Estimated by a model fitted to DFT

Compound	Space group	System	Method	Remark	Result
zinc-blende GaP	F-43m	Mg-on-Ga substitution with substitutional Sb on the Ga site as its nearest neighbour	estimated HSE06	-	neutral-state association energy 1.06 eV
B3 AlAs	-	nearest-neighbor pair of O at an As site and La in place of one Al atom	surrogate HSE06	shallow levels aren't counted	transition level above valence band (0/-1) 1.33 eV
anatase TiO2	-	Se on O's site next to interstitial Na	surrogate HSE06	shallow levels aren't counted	+5/+3 thermodynamic level (from VBM) 1.51 eV
monoclinic HfO2	-	nearest-neighbor pair of an extra, interstitial Cu atom and interstitial Cu	surrogate HSE06	-	binding energy (attraction positive) for Cu_i(-1) + Cu_i(-1) → Cu_i–Cu_i(-2) 0.46 eV
monoclinic ZrO2	-	As on Zr's site next to interstitial Fe	estimated HSE06	-	energy released by the reaction As_Zr(-1) + Fe_i(+1) → As_Zr–Fe_i(0) 0.94 eV
Y2O3	-	mobile interstitial W in the +3 charge state, bixbyite	ML-predicted r2SCAN	-	activation energy for migration 2.2 eV
Hf0.5Zr0.5O2 in hafnia's polar orthorhombic form, with Hf and Zr in alternate (001) planes	-	Ga on the Hf site paired with a Cr interstitial	ML-estimated HSE06	-	equilibrium binding energy at the conduction band's bottom -0.03 eV
HfSiO4	I41/amd	nearest-neighbor pair of a Mo_Hf substitution and substitutional In on the Si sublattice	ML-predicted HSE06	-	pair binding energy (In_Si(-1) + Mo_Hf(-1) → In_Si–Mo_Hf(-2)) -0.04 eV
4H-SiC	P63mc	substitutional iodine on the carbon sublattice next to an extra, interstitial nickel atom	surrogate HSE06	shallow levels aren't counted	transition level above valence band (0/-1) 2.85 eV
wurtzite GaN	-	single Ni interstitial and Fe occupying one Ga site on neighbouring sites	ML-HSE06	shallow levels aren't counted	ε(+2/+1) referenced to the valence band edge 0.53 eV
quartz-type GeO2	-	Mg at a Ge site next to P in place of one Ge atom	ML-HSE06	-	binding energy (Fermi level at the conduction band's bottom) 1.65 eV
garnet Y3Al5O12	-	Mo_i, q = 0	ML-HSE06	-	kinetic barrier to long-range diffusion 1.07 eV
InGaZnO4	P2/m	vanadium migration by the interstitial mechanism, ordered crystalline, charge +2	ML-r²SCAN	-	migration barrier 1.1 eV
wurtzite ZnO	-	Nb on Zn's site next to Re on Zn's site	ML-HSE06	-	binding energy of the +3 complex -0.61 eV
2H-WS2	-	Mo on W's site next to Nb on W's site	surrogate HSE06	-	binding energy (positive if they attract) (Mo_W(0) + Nb_W(-1) → Mo_W–Nb_W(-1)) -0.17 eV
cuprite Cu2O	-	K on the Cu sublattice adjacent to a single Cu vacancy	estimated HSE06	shallow levels aren't counted	(0/-1) level measured from the valence band maximum 0.57 eV